# Approximate values from a learned model for materials that may not exist (not simulated directly)

[ML-r²SCAN] Mg2AuSb2 (Cmmm): D(EF) = 0.312 per eV per atom
[ML-r²SCAN] ordered Ga0.75In0.25Au (P4/mmm, #123): D(EF) = 0.322 per eV per atom
[ML-r²SCAN] Ta4Mo2Ga3C3 (C2/c): D(EF) = 0.378 per eV per atom
[ML-r²SCAN] LiMg2Ta4SiSe6 (I-42m): D(EF) = 0.284 per eV per atom